Surrogate-model predictions

ML-estimated r2SCAN+rVV10 predicts that Pm-3m SrZrO3(110) on I4/mcm TlInTe2(110) has a work of separation W_sep of 1 J m⁻². ML-estimated r2SCAN+rVV10 predicts that Cmc21 WP2(021) on I41md NbP(101) has a work of separation W_sep of 2.3 J m⁻². ML-estimated r2SCAN+rVV10 gives K(110) on V-terminated SrVO3(001) (remark: this method has passed no lab check, and failed one on pairs that react) a work of separation W_sep of 1.2 J m⁻². ML-estimated r2SCAN+rVV10 predicts that Cmcm CaPtO3(010)/I4_1/amd YVO4(100) has a work of separation W_sep of 1.2 J m⁻². ML-estimated r2SCAN+rVV10 gives F-43m CdTe(110)/Pnma SrTa2O6(001) a work of separation W_sep of 0.4 J m⁻². ML-estimated r2SCAN+rVV10 gives Pbcn Mo2C(111) on Fdd2 Ag2O3(010) (remark: this method failed a lab check: work of separation) a work of separation W_sep of 6.9 J m⁻². ML-estimated r2SCAN+rVV10 gives I-42m Cu2CdSnTe4(101)/F-43m GaN(110) a work of separation W_sep of 0.8 J m⁻². ML-estimated r2SCAN+rVV10 predicts that Pm-3m ScPt3(111)/Pm-3m TmAu(110) has a work of separation W_sep of 3.5 J m⁻². ML-estimated r2SCAN+rVV10 predicts that I4/mcm Nb5Ge3(110)/Pm-3n W(110) has a work of separation W_sep of 5.3 J m⁻². ML-estimated r2SCAN+rVV10 gives Fd-3m NdPt2(110)/Fm-3m Al(100) a work of separation W_sep of 3.4 J m⁻². ML-estimated r2SCAN+rVV10 predicts that Im-3m W(110)/Fm-3m BaF2(110) (remark: this method failed a lab check: work of separation) has a work of separation W_sep of 0.6 J m⁻². ML-estimated r2SCAN+rVV10 gives Pnnm PtGe2(010) on Pm-3m SrTl(110) a work of separation W_sep of 1.8 J m⁻². ML-estimated r2SCAN+rVV10 predicts that Pnma Pd3B(010)/I-42d CuBSe2(110) (remark: this method failed a lab check: work of separation) has a work of separation W_sep of 1.4 J m⁻². ML-estimated r2SCAN+rVV10 predicts that Pm-3m ScRh3(111)/C2/m In2Si2O7(110) (remark: this method failed a lab check: work of separation) has a work of separation W_sep of 2 J m⁻². ML-estimated r2SCAN+rVV10 gives Fm-3m Cu(111) on F-43m GaSb(111)A (remark: this method failed a lab check: work of separation) a work of separation W_sep of 1.7 J m⁻². ML-estimated r2SCAN+rVV10 gives Pnma SrNbO3(010)/Pm-3m MgAu(111) a work of separation W_sep of 1.7 J m⁻².